About these data: all values are estimated by a machine-learned model of the named method and are neither calculated nor measured. Some random noise has been added.

Checked the ML-r2SCAN+rVV10 relaxed work of separation (cost per unit area of detaching the film, with the impurity on the more favourable face) for a film of Mo(110) on ZrO2(001) (tetragonal zirconia structure) with 7.7 atoms of Si per square nanometre at the interface (remark: this method failed a lab check: a work of adhesion's change between two substrates) and got 1.20 J/m².
Here the relaxed work of separation (impurity left on the energetically preferred surface) for an overlayer of Au(001) on rutile-type OsO2(110) with O at 1.00 monolayer coverage at the buried interface (remark: not checked against measurements) is given by ML-r2SCAN as 0.53 J/m².
Method: ML-r2SCAN; property: work of separation; structure: the NiAl(110)/N-ended Ta2N(-12-11) (ε-Fe2N structure) interface after the addition of P at a coverage of 0.62 ML (remark: not checked against measurements); value: 1.5 J/m2.
ML-r2SCAN+rVV10 relaxed separation work (lower of the values for leaving the impurity on the film or on the substrate) for scheelite-type LiYF4(101) coated with Ta(110), with 1 ML of B at the boundary (remark: this method failed a lab check: a work of adhesion's change between two substrates): 0.49 J/m².
When Cu3Au(111) deposited over H at 10.5 atoms per nm² on TiO2(110) (rutile structure) (remark: this method failed a lab check: a work of adhesion's change between two substrates) is treated with ML-r2SCAN+rVV10, the relaxed film-substrate work of separation is about 0.8 J/m2.
With ML-r2SCAN, the work of separation (relaxed separated slabs minus the joined interface, per unit area, with the impurity on its preferred side) for an interface holding an amount of B equivalent to 0.44 ML between Cr(110) and rock salt-type ZrN(110) (remark: not checked against measurements) is about 4.12 J/m2.
The entry for the Au(111)/Pt-ended PtCoO2(0001) (delafossite structure) interface with Si at a coverage of 0.86 ML (remark: not checked against measurements) records the ML-r2SCAN relaxed work of adhesion as 1.62 J/m2.
As for delafossite-type PtCoO2(01-12) covered first with a sheet density of 1.3e15 Mn atoms per cm² and then with Ag(001) (remark: not checked against measurements), the impurity-modified work of separation with ML-r2SCAN comes out at 2.9 J/m².
Estimated relaxed separation energy per unit area for the Sr(111)/W2B(101) (CuAl2 structure) interface with B at 4.1 atoms per nm² (remark: this method has passed no lab check, and failed one on pairs that react) (ML-r2SCAN+rVV10): about 2.1 J/m2.
For the Pd(001)/ZrO2(110) (polar orthorhombic hafnia structure) boundary decorated with C at a dose of 4.5e14 cm^-2 (remark: not checked against measurements), the relaxed separation work expected from ML-r2SCAN is 1.0 J/m².
Evaluating the impurity-modified work of separation for Mo(110) in contact with TiN(110) (rock salt structure) across an interface containing Cl impurities at 9.9e14 cm⁻² (remark: this method has passed no lab check, and failed one on pairs that react) with ML-r2SCAN+rVV10 gives 1.47 J/m².
If you need the separation energy per unit area (after relaxation, impurity kept on the side that minimizes the energy) for the In(101)/baddeleyite-type ZrO2(111) interface after the addition of F at a coverage of 0.56 ML (remark: this method failed a lab check: a work of adhesion's change between two substrates), ML-r2SCAN+rVV10 gives about 1.4 J/m².
Density functional theory with ML-r2SCAN+rVV10 puts the relaxed separation work for Nb(110) deposited over 1.3e15 atoms/cm² of N on BaF2(110) (fluorite structure) (remark: this method failed a lab check: a work of adhesion's change between two substrates) at about 0.7 J/m2.
Estimated work of adhesion (energy per area to part the interface into relaxed surfaces, leaving the impurity where the energy is lower) for In(101) deposited over O at a dose of 7.9e14 cm^-2 on HfO2(100) (polar orthorhombic hafnia structure) (remark: this method failed a lab check: a work of adhesion's change between two substrates) (ML-r2SCAN+rVV10): 1.7 J/m2.
We consider the Mg(0001)/W-ended W2B(001) (CuAl2 structure) boundary decorated with 5.4 atoms/nm² of H (remark: not checked against measurements), for which the ML-r2SCAN relaxed adhesion energy (work per area to split the interface, minimized over which surface keeps the impurity) is 2.4 J/m2.
The ML-r2SCAN+rVV10 number for the impurity-modified work of separation of NiAl(110) on orthorhombic perovskite-type LaScO3(100) with 9.8 H atoms per square nanometre between them (remark: this method failed a lab check: a work of adhesion's change between two substrates) is about 1.54 J/m².
For Cd(0001) in contact with tetragonal zirconia-type HfO2(001) across an interface containing 5.6 atoms of Cl per square nanometre (remark: not checked against measurements), the relaxed work of separation (impurity left on the energetically preferred surface) expected from ML-r2SCAN is 0.4 J/m².
